Compound	Space group	Case	Functional	Result
MgNiSm(0001) surface	P-62m	-	ML-r2SCAN	meta-GGA (r2SCAN) adsorption energy for *H -0.89 eV
Ag4TiHf7O16(150) surface	Cmcm	-	ML-BEEF-vdW, on RPBE's structures	adsorption energy ΔE_H calculated with the BEEF-vdW functional -0.50 eV
Ta5Sb4	I4/m	(110) surface	an ML model of the study of adsorption in HSE06+D4 (starting from r2SCAN's structures)	HSE06-D4 Ead of H -0.17 eV
CdK4AsP(010) surface	P21/m	-	an ML model of the study of adsorption in HSE06+D4 (starting from r2SCAN's structures)	HSE06-D4 Ead of S -1.29 eV
Pb3La5O(103) surface	I4/mcm	-	ML-BEEF-vdW, on RPBE's structures	CO adsorption energy (BEEF-vdW) -1.94 eV
GaCuSi	Pnma	(101) surface	ML-r2SCAN	meta-GGA (r2SCAN) adsorption energy for *H -0.14 eV
Mg3Rh2(10-10) surface	P-3m1	-	ML-RPBE	DFT (RPBE) adsorption energy for N* 0.17 eV
IrRh4Lu2B4(100) surface	Fmmm	-	ML-RPBE	ΔE_OH* (RPBE) -1.67 eV
ZrNi2Ho(110) surface	Fm-3m	-	ML-RPBE	ΔE_CH3* (RPBE) 0.37 eV
ReNb2B2(201) surface	P4/mbm	-	an ML model of the study of adsorption in HSE06+D4 (starting from r2SCAN's structures)	HSE06-D4 Ead of N -1.89 eV
GaHf4Si(001) surface	P4/mcc	-	an ML model of the study of adsorption in HSE06+D4 (starting from r2SCAN's structures)	E_ads of OH (HSE06+D4) -2.62 eV
Ru4Sn2GaAl(101) surface	P-42m	-	ML-r2SCAN	meta-GGA (r2SCAN) adsorption energy for *C 2.14 eV
Co5Pd(111) surface	Cmmm	-	an ML model of the study of adsorption in HSE06+D4 (starting from r2SCAN's structures)	HSE06-D4 Ead of O -0.29 eV
AlPtTh(0001) surface	P-62m	-	ML-RPBE	DFT (RPBE) adsorption energy for Cl* -2.37 eV
PdRuYSi2(001) surface	I-4m2	-	ML-RPBE	DFT (RPBE) adsorption energy for H* -0.23 eV
CdNi2NaSb2(101) surface	I-42d	-	ML-RPBE	DFT (RPBE) adsorption energy for H* -0.26 eV
RuCo3Lu2(114) surface	P4/mmm	-	ML-RPBE	DFT (RPBE) adsorption energy for N* -1.39 eV
AuRh3(0001) surface	P63/mmc	-	ML-RPBE	ΔE_OH* (RPBE) 0.69 eV
Sn2PaGe(001) surface	P4/mmm	-	ML-RPBE	ΔE_OH* (RPBE) -0.36 eV
Nb6Cl13F	Cc	(010) surface	an ML model of the study of adsorption in HSE06 (starting from r2SCAN's structures)	HSE06 adsorption energy of O 0.76 eV
Pd4CsSb2(010) surface	Cmmm	-	ML-r2SCAN	OH adsorption energy (r2SCAN) -0.51 eV
VPd5Se	P4/mmm	(201) surface	ML-r2SCAN	CH3 adsorption energy (r2SCAN) 0.39 eV
Y3As2P(01-12) surface	P-3m1	-	ML-RPBE	ΔE_CO* (RPBE) -0.45 eV
WTiSr2O6(111) surface	Fm-3m	-	ML-RPBE	ΔE_CH3* (RPBE) -0.02 eV
Sr2La2C5	Pbam	(110) surface	ML-RPBE	DFT (RPBE) adsorption energy for N* -1.04 eV
AgNdBaTe3(130) surface	Cmcm	-	an ML model of the study of adsorption in HSE06+D4 (starting from r2SCAN's structures)	E_ads of CO (HSE06+D4) -0.51 eV
TaHf2O4(100) surface	Fd-3m	-	ML-RPBE	DFT (RPBE) adsorption energy for H* -0.71 eV
Y5SeS5(201) surface	C2/m	-	an ML model of the study of adsorption in HSE06+D4 (starting from r2SCAN's structures)	E_ads of CH3 (HSE06+D4) 0.49 eV
Pt2CuNaO6(010) surface	Cmmm	-	ML-RPBE	DFT (RPBE) adsorption energy for H* -1.61 eV
AuAgPd2(0001) surface	R3m	-	ML-r2SCAN	OH adsorption energy (r2SCAN) 1.03 eV
NiSc3Si3(001) surface	C2/m	-	an ML model of the study of adsorption in HSE06+D4 (starting from r2SCAN+rVV10's structures)	E_ads of CO (HSE06+D4) -1.94 eV
Zr2IrZn	P21/m	(10-1) surface	ML-r2SCAN	meta-GGA (r2SCAN) adsorption energy for *F -2.44 eV